Surrogate-model predictions

At the estimated HSE06 level, a complex of a Cl_i interstitial and a Li interstitial in wurtzite AlN shows a reaction energy gain for Cl_i(-1) + Li_i(+1) → Cl_i–Li_i(0) of 1.06 eV.
According to ML-HSE06, the 1NN complex of the Al-on-Ga substitution with the Cl_As substitutional defect in zinc-blende GaAs in F-43m has a binding energy (positive if they attract) (Fermi level at mid-gap) of 0.16 eV.
According to ML-predicted HSE06, the 1NN complex of substitutional Zn on the Zr site with La on the Zr sublattice in monoclinic ZrO2 in P21/c has a neutral-state association energy of 1.44 eV.
At the estimated HSE06 level, a nearest-neighbor pair of an extra, interstitial F atom and a Be_Ge substitution in zinc-blende SiGe in F-43m (an ordered alloy) shows a binding energy (positive if they attract) (Fermi level at the conduction band's bottom) of 0.03 eV.
According to ML-estimated HSE06, the Sc_Ga-H_i complex in CuAu-I ordered InGaAs2 in P-4m2 (an ordered alloy) has a binding energy for all-neutral constituents of 0.2 eV.
At the ML-HSE06 level, a nearest-neighbor pair of Ge at a Si site and substitutional Ag on the Si sublattice in α-quartz SiO2 shows a binding energy of the complex formed via Ag_Si(-3) + Ge_Si(0) → Ag_Si–Ge_Si(-3) of 0.08 eV.
According to ML-estimated HSE06, a complex of an Al atom occupying a Si site and an extra, interstitial Cl atom in c-Si has a binding energy (positive if they attract) (Al_Si(-1) + Cl_i(+1) → Al_Si–Cl_i(0)) of 1 eV.
According to ML-estimated HSE06, Zr on Hf's site next to interstitial Ni in HfO2 in Pca21 has an energy gain upon Zr_Hf(0) + Ni_i(-1) → Zr_Hf–Ni_i(-1) of 0.23 eV.
At the ML-predicted HSE06 level, the nearest-neighbour configuration of N at an interstitial site and Ge on the Sn sublattice in litharge-type SnO shows a binding energy for E_F pinned at mid-gap of 0.34 eV.
At the estimated HSE06 level, the S-on-C substitution in the first coordination shell of one Zn atom in place of a host C atom in C in Fd-3m shows a binding energy of the -1 complex of 3.3 eV.
At the surrogate HSE06 level, substitutional N on the O site with the Cl interstitial as its nearest neighbour in α-quartz GeO2 shows a binding energy (positive if they attract) (N_O(+2) + Cl_i(+1) → N_O–Cl_i(+3)) of -0.59 eV.
According to ML-estimated HSE06, the Ga_C-P_C pair in 4H-SiC in P63mc has a pair binding energy for a Fermi level at the conduction band's bottom of 0.33 eV.
At the ML-HSE06 level, substitutional strontium on the tungsten sublattice beside a molybdenum atom occupying a tungsten site in bulk 2H-WSe2 shows a binding energy (positive if they attract) (Mo_W(0) + Sr_W(-1) → Mo_W–Sr_W(-1)) of 0.04 eV.
At the ML-predicted HSE06 level, Be on Ti's site next to Zn on Ti's site in tetragonal SrTiO3 shows a pair binding energy at total charge -2 of 0.42 eV.
At the ML-estimated HSE06 level, Se on O's site next to interstitial Ga in monoclinic Ga2O3 shows a binding energy (Fermi level at the conduction band's bottom) of 0.34 eV.
At the ML-HSE06 level, a complex of a Mg_Zn substitution and a sulfur atom occupying an oxygen site in crystalline InGaZnO4, with Ga and Zn ordered in rows shows a binding energy at E_F = the valence band's top of -0.14 eV.
According to ML-HSE06, a complex of Sn occupying one Al site and Cl occupying one O site at nearest-neighbour separation in α-Al2O3 has a charge-conserving binding energy for Cl_O(-1) + Sn_Al(-1) → Cl_O–Sn_Al(-2) of 1.06 eV.
According to ML-HSE06, scandium replacing a silicon atom next to a Sn_Si substitution in hafnon, HfSiO4 has a binding energy (positive if they attract) (between neutral defects) of 0.05 eV.
At the ML-HSE06 level, the 1NN complex of W at a site normally held by In with As occupying one In site in zinc-blende InP shows a binding energy (positive if they attract) (As_In(+1) + W_In(+1) → As_In–W_In(+2)) of 0.23 eV.
At the ML-HSE06 level, Cu in place of one La atom next to Re on the La site in rhombohedral perovskite LaAlO3 shows a binding energy associated with Cu_La(-2) + Re_La(-1) → Cu_La–Re_La(-3) of 0.19 eV.
According to estimated HSE06, Na on the Sc site paired with a K interstitial in bixbyite Sc2O3 has a pair binding energy at total charge +1 of 0.45 eV.
At the surrogate HSE06 level, substitutional P on the Si sublattice beside substitutional Ca on the Si sublattice in β-Si3N4 shows a Fermi-level-dependent binding energy at the valence band's top of 0.45 eV.
At the surrogate HSE06 level, Al on Hf's site next to In on Hf's site in HfZrO4 in Pc (an ordered alloy) shows a binding energy of the complex formed via Al_Hf(-1) + In_Hf(-1) → Al_Hf–In_Hf(-2) of 0.04 eV.
At the ML-HSE06 level, an As atom occupying a Zn site paired with Sr on the Zn site in wurtzite ZnO shows a stabilization energy of the pair in As_Zn(+2) + Sr_Zn(0) → As_Zn–Sr_Zn(+2) of 0.19 eV.